Neural-network predictions for known or invented materials (not calculations):

We ran ML-r²SCAN on Nb2TcOs [Fm-3m] and found that its 44 component of the elastic stiffness tensor in Voigt notation is 100.2 GPa.

When Sr4AsPCl2 [No. 10] is calculated with ML-r2SCAN+rVV10, the 44 component of the elastic stiffness tensor in Voigt notation is 25.9 GPa.

We ran ML-r²SCAN on TiScS [No. 198] and found that its 44 component of the elastic stiffness tensor in Voigt notation is 60.4 GPa.

When Ba4NiRu3 [No. 139] is calculated with ML-r²SCAN, the 44 component of the elastic stiffness tensor in Voigt notation is 6.7 GPa.

We ran ML-r²SCAN on NiScAl5 [No. 123] and found that its 44 component of the elastic stiffness tensor in Voigt notation is 74.0 GPa.

We ran ML-r²SCAN on CoRuSi4 [P2/m] and found that its 44 component of the elastic stiffness tensor in Voigt notation is 106.1 GPa.

We ran ML-r²SCAN on La3In6Co2Ni3Ir [No. 156] and found that its 44 component of the elastic stiffness tensor in Voigt notation is 33.5 GPa.

We ran ML-r²SCAN on ZrPtAu2 [No. 123] and found that its 44 component of the elastic stiffness tensor in Voigt notation is 59.2 GPa.

When Ba2(SO4)2·H2O [No. 144] is calculated with ML-r²SCAN, the 44 component of the elastic stiffness tensor in Voigt notation is 21.4 GPa.

We ran ML-r2SCAN+rVV10 and r2SCAN on Ag2CdSnSe2O2 [C2] and found that its 44 component of the elastic stiffness tensor in Voigt notation is 11.9 GPa.

When Hf4PbC2Bi [No. 187] is calculated with ML-r²SCAN, the 44 component of the elastic stiffness tensor in Voigt notation is 71.7 GPa.

We ran ML-r2SCAN+rVV10 on Y4AuC2S [P-6m2] and found that its 44 component of the elastic stiffness tensor in Voigt notation is 46.7 GPa.

When Y3Pd4In2 [No. 12] is calculated with ML-r²SCAN, the 44 component of the elastic stiffness tensor in Voigt notation is 32.5 GPa.

When Sc2V4O9 [No. 13] is calculated with ML-r2SCAN+U, the 44 component of the elastic stiffness tensor in Voigt notation is 88.4 GPa.

When B28H34CdN6O10 [No. 2] is calculated with ML-r2SCAN+rVV10, the 44 component of the elastic stiffness tensor in Voigt notation is 9.1 GPa.

When Ba2AgCu [No. 123] is calculated with ML-r²SCAN, the 44 component of the elastic stiffness tensor in Voigt notation is 12.9 GPa.

We ran ML-r²SCAN on Sr2SnF8 [No. 12] and found that its 44 component of the elastic stiffness tensor in Voigt notation is 21.3 GPa.

We ran ML-r2SCAN+U on Ag2ScF6 [No. 2] and found that its 44 component of the elastic stiffness tensor in Voigt notation is 16.7 GPa.

We ran ML-r²SCAN on ZrZn3SnAu2 [P3m1] and found that its 44 component of the elastic stiffness tensor in Voigt notation is 21.9 GPa.

We ran ML-r²SCAN on LaErCu3 [No. 63] and found that its 44 component of the elastic stiffness tensor in Voigt notation is 18.1 GPa.

We ran ML-r²SCAN on Pt6MnSe2 [No. 189] and found that its 44 component of the elastic stiffness tensor in Voigt notation is 31.6 GPa.

We ran ML-r²SCAN on ZnAl [No. 12] and found that its 44 component of the elastic stiffness tensor in Voigt notation is 33.8 GPa.

When Mn7C [No. 12] is calculated with ML-r²SCAN, the 44 component of the elastic stiffness tensor in Voigt notation is 78.3 GPa.

When C14H8Mn2N12Mo [P-1] is calculated with ML-r2SCAN+rVV10, the 44 component of the elastic stiffness tensor in Voigt notation is 11.5 GPa.

When SrZnAl2S5 [No. 12] is calculated with ML-r²SCAN, the 44 component of the elastic stiffness tensor in Voigt notation is 19.3 GPa.

We ran ML-r²SCAN on Zr2CoIr2 [R3m] and found that its 44 component of the elastic stiffness tensor in Voigt notation is 59.5 GPa.

When Ti10Ga15Co9Sn2 [No. 164] is calculated with ML-r²SCAN, the 44 component of the elastic stiffness tensor in Voigt notation is 60.0 GPa.

When La2AgSn2 [No. 12] is calculated with ML-r²SCAN, the 44 component of the elastic stiffness tensor in Voigt notation is 39.0 GPa.

When Ni2LuGe2 [No. 127] is calculated with ML-r²SCAN, the 44 component of the elastic stiffness tensor in Voigt notation is 67.9 GPa.

We ran ML-r²SCAN on Y3AlPtSe7 [No. 56] and found that its 44 component of the elastic stiffness tensor in Voigt notation is 25.2 GPa.

We ran ML-r²SCAN on CoMo [C2/m] and found that its 44 component of the elastic stiffness tensor in Voigt notation is 105.6 GPa.

We ran ML-r²SCAN on RhPdAl [No. 189] and found that its 44 component of the elastic stiffness tensor in Voigt notation is 73.2 GPa.